These calculated values have been blurred a little, so none is exact

C(Si)-Cr(i) in Si was studied in approximate DFT-HSE06, where its pair binding energy (positive if bound) for (C(Si)-Cr(i))× formed from C(Si)× + Cr(i)× equals -0.07 eV.
Within approximate DFT-HSE06, F on O's site next to In on Sn's site in rutile SnO2 (P42/mnm) is found to have a pair binding energy (positive if bound) for neutral pair from neutral constituents of 3.15 eV.
Within approximate DFT-HSE06, N(O)-Si(Y) in cubic Y2O3 (remark: N_O–Si_Y(+5) has rearranged away from the named sites; N_O–Si_Y(+5) may not be converged) is found to have a transition level (5+/4+) above Ev of 0.72 eV.
Within approximate DFT-HSE06, C(O)-Ti(Hf) in monoclinic HfO2 (remark: some electrons of C_O–Ti_Hf(-3) may be the host's own) is found to have a triple acceptor level (2-/3-) above Ev of 4.94 eV.